Estimates for ideal, clean interfaces

According to surrogate r2SCAN+rVV10, a CoPt(100)/NbRuSb(110) junction (remark: this method failed a lab check: work of separation) has an ideal work of separation of 3.64 J m⁻². According to surrogate r2SCAN+rVV10, P6/mmm LaCu2(10-11) on Fm-3m NaBr(100) (remark: this method failed a lab check: work of separation) has an ideal work of separation of 0.46 J m⁻². At the surrogate r2SCAN+rVV10 level, a Sm(0001)/Zr2Ni(101) junction shows an ideal work of separation of 2.76 J m⁻². At the surrogate r2SCAN+rVV10 level, P63/mmc Ru(10-10) on Cmc21 HfGeTe4(010) (remark: this method failed a lab check: work of separation) shows an ideal work of separation of 1.87 J m⁻². At the surrogate r2SCAN+rVV10 level, a MoP(0001)/CoSn2(100) junction shows an ideal work of separation of 2.9 J m⁻². At the surrogate r2SCAN+rVV10 level, a HfMo2(100)/Ag2ZnSnS4(001) junction (remark: this method failed a lab check: work of separation) shows an ideal work of separation of 3.53 J m⁻². At the surrogate r2SCAN+rVV10 level, a monoclinic HfZrO4(001) [ferroelectric hafnia (100)]/NaI(100) junction shows an ideal work of separation of 0.39 J m⁻². According to surrogate r2SCAN+rVV10, a Ba2Nb5O9(001)/NbAu2(11-20) junction has an ideal work of separation of 1.69 J m⁻². At the surrogate r2SCAN+rVV10 level, a Li(111)/ThP(100) junction shows an ideal work of separation of 1.12 J m⁻². According to surrogate r2SCAN+rVV10, a NbAu2(10-10)/CuBSe2(103) junction (remark: this method failed a lab check: work of separation) has an ideal work of separation of 2.5 J m⁻². At the surrogate r2SCAN+rVV10 level, a Lu2Ti2O7(100)/hexagonal CdS(11-20) junction shows an ideal work of separation of 0.76 J m⁻². According to surrogate r2SCAN+rVV10, a Ta(110)/Cs2HgO2(110) junction (remark: this method failed a lab check: work of separation) has an ideal work of separation of 2.58 J m⁻². At the surrogate r2SCAN+rVV10 level, a Ru(10-10)/IrAs3(100) junction (remark: this method failed a lab check: work of separation) shows an ideal work of separation of 3.31 J m⁻². At the surrogate r2SCAN+rVV10 level, Fm-3m Ir(111) on P63/mmc Co(10-10) shows an ideal work of separation of 4.48 J m⁻². According to surrogate r2SCAN+rVV10, Im-3m Mo(111) on P63/mmc Hf(10-11) has an ideal work of separation of 4.31 J m⁻². At the surrogate r2SCAN+rVV10 level, a CuAu(110)/Ta2N(0001) junction shows an ideal work of separation of 4.45 J m⁻². According to surrogate r2SCAN+rVV10, an Al(111)/monoclinic HfZrO4(001) [ferroelectric hafnia (100)] junction (remark: this method failed a lab check: work of separation) has an ideal work of separation of 1.18 J m⁻². According to surrogate r2SCAN+rVV10, a ZrSi(010)/Ti3O(0001) junction has an ideal work of separation of 4.33 J m⁻². According to surrogate r2SCAN+rVV10, a Zr(10-11)/In(110) junction has an ideal work of separation of 2.67 J m⁻². At the surrogate r2SCAN+rVV10 level, the Ga(010)–SrMoO4(112) (scheelite type) interface (remark: this method failed a lab check: a work of adhesion's change between two substrates) shows an ideal work of separation of 0.66 J m⁻². According to surrogate r2SCAN+rVV10, Pm-3m TiRu(100) on F-43m InSb(110) (remark: this method failed a lab check: work of separation) has an ideal work of separation of 2.57 J m⁻². At the surrogate r2SCAN+rVV10 level, a CrB(021)/SrCaGe(001) junction (remark: this method failed a lab check: work of separation) shows an ideal work of separation of 2.52 J m⁻². According to surrogate r2SCAN+rVV10, a V3Si(100)/MgCO3(10-14) junction (remark: this method failed a lab check: work of separation) has an ideal work of separation of 0.98 J m⁻². At the surrogate r2SCAN+rVV10 level, a NiS(10-11)/ScGe(001) junction shows an ideal work of separation of 2.1 J m⁻².